amorphous Ge18Si7Te54Se21 by ML-r²SCAN+D3 (remark: a learned potential made the glass) => estimated energy gap excluding band tails 1.13 eV
LaNi2Al4 in No. 11 by ML-r2SCAN => plasma energy 3.88 eV
Cs5Ta4ReOF28 in No. 1 by ML-r²SCAN+rVV10 => hole effective mass m_h* 48 mₑ
Ir(110)–SnSe monolayer interface by ML-r²SCAN+rVV10 => unrelaxed interfacial cleavage energy 3.77 J/m2
TiPdGe on BP(001) by ML-r2SCAN => interfacial energy 1.19 J/m2
monolayer PdSe2 on NiSi2(110) by ML-r²SCAN+rVV10 with HSE06 band edges (remark: this method failed a lab check) => n-type SBH 0.96 eV
magnesium (Mg) in No. 225, dilute limit of Sn doping by ML-r2SCAN => ΔH_sol (elemental solute reference) -0.36 eV
CeO2(111)/trigonal GeO2(10-10) interface by ML-r²SCAN+rVV10 (remark: this method failed a lab check) => work of separation (WoS) 2.23 J/m2